Surrogate-model predictions (not first-principles results).

ML-r²SCAN run on Ge3S (P-31c) finished: orientation-averaged linear expansion coefficient α(300 K) = 8.5 ×10⁻⁶ K⁻¹
ML-r²SCAN run on Pt3Pd4P4 (Immm) finished: E_form = -0.46 eV atom⁻¹